A fitted model's guesses for known or invented materials.

Crystal & Theory & Remark & W_sep [J/m^2] \\
\hline
Cu (001)/Sr-terminated SrHfO3 (101) (orthorhombic perovskite structure) & ML-r2SCAN+rVV10 & this method failed a lab check & 1.09 \\
Bi(0001) on Sr-ended SrHfO3(101) (orthorhombic perovskite structure) & ML-r2SCAN+rVV10 & this method failed a lab check & 0.38 \\
Ta (110)/MgAl2O4 (001) (spinel structure) & ML-r2SCAN+rVV10 & this method failed a lab check & 1.00 \\
CuPd(110) on SrO-ended SrTiO3(001) (cubic perovskite structure) & ML-r2SCAN+rVV10 & this method failed a lab check & 1.02 \\
Li(110) on ZnO(10−10) (wurtzite structure) & ML-r2SCAN+rVV10 & this method failed a lab check & 1.84 \\
AgMg(110) on BeAl2O4(100) (olivine structure) & ML-r2SCAN+rVV10 & this method failed a lab check & 1.68 \\
CuPd (110)/TaN-terminated Ta2N (11−21) (ε-Fe2N structure) & ML-r2SCAN+rVV10 & this method failed a lab check & 3.90 \\
CuPd(110) on LiGaO2(010) (β-NaFeO2 structure) & ML-r2SCAN+rVV10 & this method failed a lab check & 1.38 \\
Sn (100)/Nb2C (0001) (anti-CdI2 structure) & ML-r2SCAN+rVV10 & this method failed a lab check & 3.31 \\
Pd (111)/ReO3 (110) (rhenium trioxide structure) & ML-r2SCAN+rVV10 & this method failed a lab check & 0.73 \\
Rh (111)/Mo2C (110) (ζ-Fe2N structure) & ML-r2SCAN+rVV10 & this method failed a lab check & 4.69 \\
Ba (110)/Mo-terminated MoC (0001) (tungsten carbide structure) & ML-r2SCAN+rVV10 & this method failed a lab check & 1.81 \\
Pb (111)/MoB (112) (α-MoB structure) & ML-r2SCAN+rVV10 & this method failed a lab check & 1.68 \\
V(110) on HfN(001) (rock salt structure) & ML-r2SCAN+rVV10 & this method failed a lab check & 3.55 \\
Cu3Au (111)/Sn-terminated Ti2SnC (0001) (211 MAX structure) & ML-r2SCAN+rVV10 & this method failed a lab check & 2.24 \\
Ga (010)/Zr-terminated SrZrO3 (010) (orthorhombic perovskite structure) & ML-r2SCAN+rVV10 & this method failed a lab check & 0.93 \\
Ca (111)/LaGaO3 (120) (orthorhombic perovskite structure) & ML-r2SCAN+rVV10 & this method failed a lab check & 2.02 \\
Pb (111)/LiNbO3 (11−20) (lithium niobate structure) & ML-r2SCAN+rVV10 & this method failed a lab check & 0.36 \\
V (110)/BaF2 (111) (fluorite structure) & ML-r2SCAN+rVV10 & this method failed a lab check & 0.77 \\
Cd (0001)/BiOCl (001) (matlockite structure) & ML-r2SCAN+rVV10 & this method failed a lab check & 0.32 \\
Au (111)/Al-terminated Nb2AlC (0001) (211 MAX structure) & ML-r2SCAN+rVV10 & this method failed a lab check & 3.28 \\
W (110)/MoO2 (010) (tugarinovite structure) & ML-r2SCAN+rVV10 & this method failed a lab check & 3.19 \\
Ta (110)/NiSi2 (111) (fluorite structure) & ML-r2SCAN+rVV10 & this method failed a lab check & 3.92 \\
Ru (0001)/SrVO3 (110) (cubic perovskite structure) & ML-r2SCAN+rVV10 & this method failed a lab check & 1.66 \\
Pt(001) on WO3(−101) (monoclinic tungsten trioxide structure) & ML-r2SCAN+rVV10 & this method failed a lab check & 0.58 \\
Tl(0001) on CoSi(110) (FeSi structure) & ML-r2SCAN+rVV10 & this method failed a lab check & 1.30 \\
Ga (010)/Al2O3 (0001) (corundum structure) & ML-r2SCAN+rVV10 & this method failed a lab check & 0.96 \\
CoAl (110)/SrMoO4 (001) (scheelite structure) & ML-r2SCAN+rVV10 & this method failed a lab check & 0.82 \\
Ba (110)/AlN (10−10) (wurtzite structure) & ML-r2SCAN+rVV10 & this method failed a lab check & 1.47 \\
Re (0001)/SrF2 (111) (fluorite structure) & ML-r2SCAN+rVV10 & this method failed a lab check & 0.55 \\
Cu3Au (111)/MgF2 (100) (rutile structure) & ML-r2SCAN+rVV10 & this method failed a lab check & 0.34 \\
Pd(111) on HfO2(110) (polar orthorhombic hafnia structure) & ML-r2SCAN+rVV10 & this method failed a lab check & 1.68 \\